Machine-learning estimates for real and hypothetical materials:

Sr6Mn5V6N10 (space group C2/m)
functional: ML-r2SCAN
daylight through a 10 nm film: 39.7 %

tetragonal YPt2AuAl intermetallic (space group I-4m2)
functional: ML-r2SCAN
daylight through a 10 nm film: 34.4 %

tetragonal Ca2Co4InSb3 (calcium cobalt indium antimonide) (space group P-4m2)
functional: ML-r2SCAN
daylight through a 10 nm film: 35.3 %

LaIrZnIn3 (space group Pmma)
functional: ML-r2SCAN
daylight through a 10 nm film: 18.5 %

trigonal ScRh2GeSi (space group P-31m)
functional: ML-r2SCAN
daylight through a 10 nm film: 27.8 %

tetragonal Sc2Rh5B2Ga (space group P4/mbm)
functional: ML-r2SCAN
daylight through a 10 nm film: 24.2 %

orthorhombic Ti6Al3Ga2Co intermetallic (space group Imm2)
functional: ML-r2SCAN
daylight through a 10 nm film: 23.0 %

monoclinic AgPt3ZnGa intermetallic (space group P2_1/m)
functional: ML-r2SCAN
daylight through a 10 nm film: 29.8 %

orthorhombic Sc5Mn3Be5Fe2Pd5 (space group Pnma)
functional: ML-r2SCAN
daylight through a 10 nm film: 25.4 %

Sr2Pt3Zn4In (space group P-4m2)
functional: ML-r2SCAN
daylight through a 10 nm film: 31.4 %

tetragonal Ba4Sc4GaGe2Se3 (space group P4/mmm)
functional: ML-r2SCAN+rVV10
daylight through a 10 nm film: 43.6 %

rhombohedral Nb3Fe4Ge (niobium iron germanide) (space group R-3m)
functional: ML-r2SCAN
daylight through a 10 nm film: 17.2 %

tetragonal CaCdCuP2 (calcium cadmium copper phosphide) (space group I-4m2)
functional: ML-r2SCAN
daylight through a 10 nm film: 43.8 %

tetragonal Mg5Zr4V5Pd6 intermetallic (space group P4/mmm)
functional: ML-r2SCAN
daylight through a 10 nm film: 20.6 %

hexagonal LiYZn4 intermetallic (space group P-6m2)
functional: ML-r2SCAN
daylight through a 10 nm film: 31.1 %

La6CoP2 (space group P-62m)
functional: ML-r2SCAN
daylight through a 10 nm film: 28.5 %

Zr2Ru3Sn (space group P4/mmm)
functional: ML-r2SCAN
daylight through a 10 nm film: 20.1 %

orthorhombic ScCoGe2 (scandium cobalt germanide) (space group Cmcm)
functional: ML-r2SCAN
daylight through a 10 nm film: 26.7 %

tetragonal Sc2Ir3PtGa4 intermetallic (space group P-4m2)
functional: ML-r2SCAN
daylight through a 10 nm film: 22.7 %

tetragonal Co2Te (cobalt telluride) (space group I4/mmm)
functional: ML-r2SCAN
daylight through a 10 nm film: 25.8 %

Te8Cu2Zn (space group Ibca)
functional: ML-r2SCAN
daylight through a 10 nm film: 23.8 %

tetragonal BaMgSn3 intermetallic (space group I-4m2)
functional: ML-r2SCAN
daylight through a 10 nm film: 18.3 %

La2Ni2ZnAl (space group Cm)
functional: ML-r2SCAN
daylight through a 10 nm film: 21.0 %

orthorhombic La3Cu2Sn3 intermetallic (space group Cmcm)
functional: ML-r2SCAN
daylight through a 10 nm film: 26.0 %

hexagonal Zr4Ir2ScSi (zirconium iridium scandium silicide) (space group P-6m2)
functional: ML-r2SCAN
daylight through a 10 nm film: 24.0 %

tetragonal Y2Pd4GaAl3 intermetallic (space group P-4m2)
functional: ML-r2SCAN
daylight through a 10 nm film: 44.5 %

tetragonal Cr14Fe7Si12Ir9 (space group P-42m)
functional: ML-r2SCAN
daylight through a 10 nm film: 17.7 %

Ag3Sc3SnTe8 (space group R-3m)
functional: ML-r2SCAN
daylight through a 10 nm film: 40.2 %

triclinic SrAg4SnPt intermetallic (space group P1)
functional: ML-r2SCAN
daylight through a 10 nm film: 29.4 %

rhombohedral LaY2MgZn4 intermetallic (space group R-3m)
functional: ML-r2SCAN
daylight through a 10 nm film: 23.0 %

BiPd4Te7 (space group R3)
functional: ML-r2SCAN
daylight through a 10 nm film: 20.6 %

monoclinic Ba4Sr2In3Ir6 intermetallic (space group C2/m)
functional: ML-r2SCAN
daylight through a 10 nm film: 31.5 %